Surrogate-model predictions

| crystal | functional | remark | ideal work of separation [J m-2] |
|---|---|---|---|
| P-3m1 Sb2Te(0001) on P63/mcm Zr5Al3C(0001) | estimated r2SCAN+rVV10 | - | 2.2 |
| Al(001) coating on Ta2B(101) | estimated r2SCAN+rVV10 | this method has passed no lab check, and failed one on pairs that react | 4.1 |
| Nb3Te4(10-10) [P63/m]/YRh2(110) [Fd-3m] interface | estimated r2SCAN+rVV10 | - | 2.3 |
| P63/mmc Er(0001) on Fm-3m NdTe(100) | estimated r2SCAN+rVV10 | - | 1.6 |
| P42/mnm TiO2(100) on P4/nmm LaOBr(001) | estimated r2SCAN+rVV10 | - | 0.2 |
| Pbcn Mo2C(101) on Pm-3n Mo3Ge(111) | estimated r2SCAN+rVV10 | - | 5.1 |
| Pm-3m PrHg(110) on R3m MoS2(0001) | estimated r2SCAN+rVV10 | this method failed a lab check: work of separation | 1.1 |
| Co(0001) coating on HfSi2(101) | estimated r2SCAN+rVV10 | this method has passed no lab check, and failed one on pairs that react | 3.8 |
| Ti2AlC(0001) [P63/mmc]/Sr4As2O(001) [I4/mmm] interface | estimated r2SCAN+rVV10 | this method failed a lab check: work of separation | 1.3 |
| TaSi2(0001) [P6422]/KErTe2(10-11) [R-3m] interface | estimated r2SCAN+rVV10 | this method failed a lab check: work of separation | 0.9 |
| HoRh(100) [Pm-3m]/AlF3(01-12) [R-3c] interface | estimated r2SCAN+rVV10 | this method failed a lab check: work of separation | 1.3 |
| Pm-3m Ti3InN(110) on Fm-3m Au(100) | estimated r2SCAN+rVV10 | - | 4 |
| V(111) [Im-3m]/SrAg5(10-10) [P6/mmm] interface | estimated r2SCAN+rVV10 | - | 2.8 |
| Nb2C(011) [Pnma]/Sr3P4(110) [Fdd2] interface | estimated r2SCAN+rVV10 | this method failed a lab check: work of separation | 2.2 |
| Pb(111) coating on ZrC(001) | estimated r2SCAN+rVV10 | this method has passed no lab check, and failed one on pairs that react | 1.3 |
| P63/mmc NiSb(10-10) on Cmcm InPO4(001) | estimated r2SCAN+rVV10 | this method failed a lab check: work of separation | 1 |
| Fd-3m LaRh2(111) on I4/mmm TiH2(101) | estimated r2SCAN+rVV10 | - | 2.1 |
| Pnma BaCu2Se2(101) on I222 Ag2BaSnS4(010) | estimated r2SCAN+rVV10 | - | 0.7 |
| TiSe(10-10) [P63/mmc]/ZrSi(010) [Cmcm] interface | estimated r2SCAN+rVV10 | - | 1.2 |
| P4mm PbTiO3(210) on Fm-3m LiBr(100) | estimated r2SCAN+rVV10 | - | 0.9 |
| BaSiO3(001) [P212121]/InGaN2(010) [Pmc21] [wurtzite (10-10)] interface | estimated r2SCAN+rVV10 | - | 1.5 |
| P4/mmm MnIr(110) on R-3m RbNdSe2(10-14) | estimated r2SCAN+rVV10 | this method failed a lab check: work of separation | 1.4 |
| W(110) coating on ThO2(110) | estimated r2SCAN+rVV10 | this method failed a lab check: a work of adhesion's change between two substrates | 1.5 |
| Re(0001) coating on Al-terminated Ti3AlC2(0001) | estimated r2SCAN+rVV10 | this method has passed no lab check, and failed one on pairs that react | 4.2 |